The numbers that follow are not calculations or measurements: all are machine-learned estimates of what the specified method would give. Some random noise has been added.

Checked the estimated HSE06 pairwise binding energy for the nearest-neighbour configuration of a vacant lattice site and a single Cd atom replacing Si in Si (Fd-3m) (remark: all defects neutral) and got 2.74 eV.
Within the estimated r2SCAN approximation, the bulk-to-interface segregation energy for Mg on the Si sublattice sitting between the PtGe (MnP type) film and the Si(001) surface (remark: an idealized interface) takes the value -1.6 eV.
Within estimated r2SCAN+rVV10, the relaxed separation energy per unit area for Pt3Sn(111)/rhombohedral trifluoride-type AlF3(01-12) with P impurities at 1.2e15 cm⁻² between film and substrate (remark: this method failed a lab check: a work of adhesion's change between two substrates) comes to 0.3 J/m².
Estimated HSE06 | a complex of one Mn atom in place of a host Y atom and a single Bi atom replacing O at nearest-neighbour separation in Y2O3 | neutral binding energy (referenced to the two isolated neutral defects, positive if pairing is favoured) | 2.3 eV
Estimated r2SCAN puts the dopant segregation energy (best interface site relative to the semiconductor interior, negative if the interface is preferred) for interstitial H at the interface that Si(001) forms with amorphous Y0.8Sr0.2O1.4 (remark: an idealized interface; a learned potential made the glass) at -0.5 eV.
For the pairwise binding energy of a pair of adjacent defects in SrTiO3 (I4/mcm) comprising Pt at a site normally held by Ti and a single Bi atom replacing O (remark: all defects neutral), estimated HSE06 yields 1.56 eV.
For the interfacial dopant segregation energy for Li at an interstitial site in the interfacial region of Pt (fcc)/Ge(001) (remark: an idealized interface), the estimated r2SCAN value is -1.3 eV.
Our estimated HSE06 estimate of the binding energy for Te substituting for C adjacent to the Sc_i defect in 4H-SiC (remark: all defects neutral) is -0.15 eV.
For the neutral-pair binding energy for the nearest-neighbour configuration of one Ni atom in an interstitial position and one S atom in an interstitial position in hafnon, HfSiO4, the estimated HSE06 value is 4.0 eV.
Density functional theory with estimated r2SCAN puts the relaxed work of separation (impurity left on the energetically preferred surface) for NaTaO3(120) (orthorhombic perovskite structure) coated with Pt(001), with Cr at 13.7 atoms per nm² at the boundary (remark: not checked against measurements) at 1.88 J/m2.
The predicted neutral-state binding energy for a vacancy left by a missing Si atom adjacent to substitutional Cr on the Si site in Si2N2O (Cmc21), using estimated HSE06, is 3.3 eV.
In estimated r2SCAN, the interfacial segregation energy associated with substitutional Ga at the Si(111) face beneath a layer of Zr (remark: an idealized interface) is about -0.9 eV.
System: silicon with an interstitial S atom sitting right next to a substitutional Cd atom; functional: estimated HSE06; pair stabilization energy (energy saved by combining two neutral defects into a neutral complex): 1.73 eV.
Property: segregation energy (energy change on moving the dopant from inside the semiconductor to its most stable interface site); system: a single Al atom replacing Ge at the interface that Ge(001) forms with Ta5Si3 (remark: an idealized interface); estimated r2SCAN value: -0.76 eV.
The capture energy (drop in energy on adding one neutral interstitial to the neutral cluster) for interstitial F attached to a single Sn3V defect in Si, according to estimated HSE06, is 2.3 eV.
If estimated HSE06 is used for O at a site normally held by S next to substitutional Te on the S site in monolayer MoS2 (remark: all defects neutral), the resulting binding energy is 0.46 eV.
The entry for the Ba(110)/calcium hexaboride-type LaB6(111) stack with 2.25 ML of C between the layers (remark: this method has passed no lab check, and failed one on pairs that react) records the estimated r2SCAN+rVV10 relaxed separation energy per unit area as 0.8 J/m².
